Machine-learning estimates, not calculations

cubic PbS(100) on top of tetragonal NiF2(100) was studied in surrogate r²SCAN+rVV10, where its work of separation equals 0.36 J/m².
orthorhombic CuTe(001) on top of monoclinic NbTe2(20-1) was studied in surrogate r²SCAN+rVV10, where its work of separation equals 0.29 J/m².